1. Ca2BiTaO6 in Pm: ML-r²SCAN shifted to the HSE06 gap double refraction at long wavelengths 0.06
2. Sr2ZnGa9 in Fm-3m, no. 225: ML-r2SCAN meta-GGA density of states at the Fermi energy 0.30 per eV per atom
3. LiTl2U2N6 in C2/m: ML-r²SCAN+rVV10 magnetic moment per atom 0.00 μ_B/atom
4. NaMo(SO4)2 in Amm2: ML-r²SCAN+U maximum local magnetic moment 1.8 μB
5. Gd2Mg2O7 in P4/mmm, no. 123: ML-r²SCAN+U energy by which FM order is favored over the best competing order -4 meV per magnetic atom
6. Au4Zn8In in Pmm2, no. 25: ML-r2SCAN meta-GGA electronic density of states at the Fermi level N(EF) 0.26 per eV per atom
7. Y5Ge3 on top of InP(001): ML-r²SCAN with HSE06 band edges (remark: this method failed a lab check) p-type SBH 1.3 eV
8. Sr4Sn4Bi5Ir4Pd4 in P1: ML-r²SCAN+rVV10 ħω_p,min 1.9 eV